At the ML-DFT-r2SCAN level, Sc$_3$Rb$_3$PoSe$_5$ (Cm) shows a bulk elastic modulus of 36 GPa.
At the ML-DFT-r2SCAN level, a-NbO$_{1.637}$N$_{0.575}$ (remark: a learned potential made the glass) shows a dielectric constant κ (static) of 30.
According to ML-r2SCAN+rVV10, a-Sb$_8$Te$_{84}$Se$_8$ (remark: a learned potential made the glass) has an E of 19 GPa.
According to ML-DFT-r2SCAN, a (201)-oriented surface of hafnium rhodium germanide Hf$_2$Rh$_5$Ge (Pbam) has a surface energy per unit area of 2.2 J/m².
At the ML-r2SCAN+rVV10 level, a (111)-oriented surface of tin arsenide Sn$_3$As$_4$ (I-42m) shows an ionization energy of 5.0 eV.
At the ML-DFT-r2SCAN level, amorphous 41.1HfO$_2$–14.3La$_2$O$_3$–26.3SiO$_2$–18.3TiO$_2$ (mol%) (remark: a learned potential made the glass) shows a dielectric constant κ (static) of 17.
At the ML-r2SCAN+rVV10 level, K$_2$GeP$_2$ (Ibam) (at 300 K) shows a k$_L$ (no isotope scattering) of 2.1 W m⁻¹ K⁻¹.
At the ML-DFT-r2SCAN level, intermetallic Cu$_2$RhAl (Fm-3m) shows a bulk elastic modulus of 181 GPa.
At the ML-DFT-r2SCAN level, ZnCd8Au (Cmmm) shows a G-modulus of 13 GPa.
At the ML-DFT-r2SCAN level, a neutral nitrogen vacancy in indium aluminum nitride In$_2$AlN$_3$ (C2/c) (N-rich) shows a formation energy E$_f$ of 1.6 eV.
According to an ML model of the study of adsorption in HSE06+D4 (starting from r2SCAN's structures), the (010) surface of AgCuCdSiS4 (Pc) has an energy of adsorption of hydrogen from D4-corrected HSE06 of 1.3 eV.
At the ML-r2SCAN+rVV10 level, ZrIr$_3$(110)/Zr$_2$N$_2$S(0001) (remark: this method failed a lab check) shows an ideal work of separation (W$_{sep}$) of 2.7 J/m².
At the ML-HSE06+SOC level, the junction between Al$_{0.875}$Ga$_{0.125}$As$_{0.0625}$Sb$_{0.9375}$ and Zn$_{0.375}$Cd$_{0.5}$Mg$_{0.125}$S grown on ZnTe(110) (remark: this method failed a lab check) shows a conduction band step from Al$_{0.875}$Ga$_{0.125}$As$_{0.0625}$Sb$_{0.9375}$ to Zn$_{0.375}$Cd$_{0.5}$Mg$_{0.125}$S of -1.1 eV.
At the ML-DFT-r2SCAN level, AlW on amorphous Al2O3 (remark: a learned potential made the glass; this method failed a lab check) shows a Φ$_m$,eff of 3.7 eV.
At the ML-optB86b-vdW level, Bi$_{16}$Te$_3$Se$_9$S$_9$O$_3$ (Pban) shows a predicted band gap of 0.5 eV.
According to ML-DFT-r2SCAN, an isolated Eu solute atom in Mo (molybdenum) has a solution energy relative to the elemental solute of 2.9 eV.
According to ML-DFT-r2SCAN, intermetallic K$_2$Al$_4$Zn$_2$Sn (Imma) has a room-temperature resistivity of 38 μΩ cm.
According to ML-DFT-r2SCAN, the scandium manganese tungsten nitride ScMnW$_3$N$_5$ (P3m1) has a predicted band gap of 0.0 eV.
According to ML-r2SCAN with HSE06 band edges, a gallium-on-germanium antisite defect in Ga$_2$GeS$_4$ (Pnma) (remark: further charges may be stable) has a (0/-) defect level above the top of the valence band of 1.1 eV.
At the ML-r2SCAN+rVV10 with HSE06 band edges level, Pd(001) on top of pseudobrookite-structured Ta$_3$N$_5$(110) shows a Schottky barrier Φ$_n$ of 0.8 eV.
According to ML-DFT-r2SCAN, P$_2$Cu (I4/mmm) has a formation energy per atom of 0.0 eV atom⁻¹.
According to ML-DFT-r2SCAN, intermetallic AuTi$_2$Pt (Cmcm) has a bare plasma frequency ω$_{pl}$ of 3.0 eV.
At the ML-r2SCAN+rVV10 level, Pm-3m Sc3InN(100) on P42/mnm SnO2(110), fit 3 (remark: this method failed a lab check) shows an ideal work of separation (W$_{sep}$) of 3.3 J/m².
According to ML-RPBE, a (10-12)-oriented surface of lanthanum dysprosium oxide La$_2$DyO$_3$ (P-3m1) has a RPBE adsorption energy of H of -0.6 eV.
According to ML-r2SCAN+rVV10, amorphous B45Si42Ge13 oxide (remark: a learned potential made the glass) has a density of 2.3 g/cm³.
According to ML-DFT-r2SCAN, Mo$_5$Zn$_5$AlNb$_4$Zr (P4/mmm) has a bare plasma frequency ω$_{pl}$ of 3.4 eV.
At the ML-r2SCAN+rVV10 level, P-3m1 CaMg2N2(10-11) on P63/mmc AuSn(10-10) (remark: this method failed a lab check) shows an ideal work of separation (W$_{sep}$) of 1.1 J/m².
At the ML-HSE06+SOC level, the junction between Al$_{0.5625}$Ga$_{0.4375}$P and Al$_{0.0625}$Ga$_{0.9375}$P$_{0.9375}$Sb$_{0.0625}$ grown on GaAs(001) (remark: this method failed a lab check) shows a conduction band step from Al$_{0.5625}$Ga$_{0.4375}$P to Al$_{0.0625}$Ga$_{0.9375}$P$_{0.9375}$Sb$_{0.0625}$ of 0.2 eV.
At the ML-DFT-r2SCAN level, Au$_4$Sr$_2$GeSi$_3$ (P-4m2) shows a G-modulus of 35 GPa.
At the ML-r2SCAN with HSE06's shift level, amorphous Y89Zr11 oxynitride with 12% N (remark: a learned potential made the glass; this method failed a lab check) shows a predicted optical band gap E$_g$ from the Tauc plot of 3.7 eV.
At the ML-DFT-r2SCAN level, amorphous Zr64Si21Ta15 (remark: a learned potential made the glass) shows a ΔE$_{form}$ of -0.3 eV atom⁻¹.
At the ML-r2SCAN+rVV10 level, amorphous Si84Nb16 oxynitride with 7% N (remark: a learned potential made the glass) shows an E of 71 GPa.